Surrogate-model predictions

surrogate r²SCAN+rVV10 gives P42/mnm MnF2(110) on P42/mnm RuIn3(101) an interface separation energy of 0.98 J/m².
surrogate r²SCAN+rVV10 gives cubic NdCd(110) deposited on cubic FeRh(111) an interface separation energy of 3.02 J/m².
surrogate r²SCAN+rVV10 gives hexagonal NiSb(10-10) deposited on rhombohedral RbDyO2(10-14) (remark: this method failed a lab check: work of separation) an interface separation energy of 0.57 J/m².
surrogate r²SCAN+rVV10 gives a film of Tl(0001) on RuO2(100) (remark: this method has passed no lab check, and failed one on pairs that react) a work of interfacial separation per unit area of 1.15 J/m².
surrogate r²SCAN+rVV10 gives Fddd TiGe2(111) on R-3m Bi(0001) an interface separation energy of 0.65 J/m².
surrogate r²SCAN+rVV10 predicts that a film of Y(0001) on Co-terminated CoSi(111) (remark: this method has passed no lab check, and failed one on pairs that react) has a work of interfacial separation per unit area of 3.6 J/m².
surrogate r²SCAN+rVV10 predicts that cubic Al(110) deposited on hexagonal Sr(10-10) has an interface separation energy of 1.61 J/m².
surrogate r²SCAN+rVV10 gives hexagonal ScTe(10-10) deposited on orthorhombic ZrTe5(010) an interface separation energy of 0.48 J/m².
surrogate r²SCAN+rVV10 gives tetragonal BaHBr(001) deposited on orthorhombic GdGaO3(100) an interface separation energy of 0.39 J/m².
surrogate r²SCAN+rVV10 predicts that cubic ScPd3(111) deposited on tetragonal TaO2(101) has an interface separation energy of 2.76 J/m².
surrogate r²SCAN+rVV10 gives monoclinic Ta2Te3(20-1) deposited on orthorhombic Mo2C(010) an interface separation energy of 1.67 J/m².
surrogate r²SCAN+rVV10 predicts that tetragonal Pd4S(100) deposited on hexagonal Nb3Te4(10-10) has an interface separation energy of 1.98 J/m².